amorphous Si36Zn29Cu26P9 oxide by ML-r2SCAN+rVV10 (remark: a learned potential made the glass) -> modulus of elasticity 70 GPa
W0.57N0.43 glass by ML-r²SCAN (remark: a learned potential made the glass; the modulus is about 15% above a fully relaxed glass's) -> modulus of elasticity 229 GPa
Sr0.78Ge0.18Al0.04O1.2 glass by ML-r2SCAN+rVV10 (remark: a learned potential made the glass) -> modulus of elasticity 57 GPa
glassy Cu0.58Ta0.17B0.25 by ML-r²SCAN (remark: a learned potential made the glass; the modulus is about 15% above a fully relaxed glass's) -> modulus of elasticity 142 GPa
Bi0.76Ca0.24O1.38 glass by ML-r2SCAN+rVV10 (remark: a learned potential made the glass) -> modulus of elasticity 41.7 GPa
amorphous Co69Al31 by ML-r²SCAN (remark: a learned potential made the glass; the modulus is about 15% above a fully relaxed glass's) -> modulus of elasticity 156 GPa
Si0.42Zr0.35Te0.23O2 glass by ML-r2SCAN+rVV10 (remark: a learned potential made the glass) -> modulus of elasticity 69 GPa
Al0.61Si0.23Ta0.16O1.78 glass by ML-r2SCAN+rVV10 (remark: a learned potential made the glass) -> modulus of elasticity 114 GPa
amorphous Ge80Pb20 oxide by ML-r2SCAN+rVV10 (remark: a learned potential made the glass) -> modulus of elasticity 43.3 GPa
Si0.5Ge0.24Zr0.17Ca0.09O1.91 glass by ML-r2SCAN+rVV10 (remark: a learned potential made the glass) -> modulus of elasticity 66 GPa
amorphous Hf56W20Fe12Te12 oxide by ML-r2SCAN+rVV10 (remark: a learned potential made the glass) -> modulus of elasticity 88 GPa
amorphous Co77P8Nb15 by ML-r²SCAN (remark: a learned potential made the glass; the modulus is about 15% above a fully relaxed glass's) -> modulus of elasticity 162 GPa
silicon germanium oxynitride glass (Ge/(Si+Ge) = 0.06, N/(N+O) = 0.72) by ML-r2SCAN+rVV10 (remark: a learned potential made the glass) -> modulus of elasticity 206 GPa
Ti0.5Al0.3Ta0.2O1.95 glass by ML-r2SCAN+rVV10 (remark: a learned potential made the glass) -> modulus of elasticity 123 GPa
As0.04Se0.89S0.07 glass by ML-r2SCAN+rVV10 (remark: a learned potential made the glass) -> modulus of elasticity 11.4 GPa
phosphorus lithium silicon oxynitride glass (Li/(P+Li+Si) = 0.13, Si/(P+Li+Si) = 0.1, N/(N+O) = 0.12) by ML-r2SCAN+rVV10 (remark: a learned potential made the glass) -> modulus of elasticity 62 GPa